Machine-learning estimates, not calculations

{"formula": "B4 ZnO", "case": "Ag_Zn-Cu_i pair", "xc": "ML-predicted HSE06", "stabilization energy of the pair in Ag_Zn(0) + Cu_i(+1) → Ag_Zn–Cu_i(+1) [eV]": 1.21}
{"formula": "CaF2", "sg": "Fm-3m", "case": "Ta_Ca substitutional defect adjacent to W substituting for Ca", "xc": "surrogate HSE06", "binding energy (positive if they attract) (Ta_Ca(-1) + W_Ca(-1) → Ta_Ca–W_Ca(-2)) [eV]": 1.5}
{"formula": "beta-Si3N4", "case": "Si occupying one N site next to Ba on the Si sublattice", "xc": "ML-predicted HSE06", "pair binding energy at total charge 0 [eV]": 3.19}
{"formula": "wurtzite GaN", "sg": "P63mc", "case": "complex of Cl on the N site and substitutional Hf on the Ga sublattice", "xc": "estimated HSE06", "binding energy of the neutral pair [eV]": 0.17}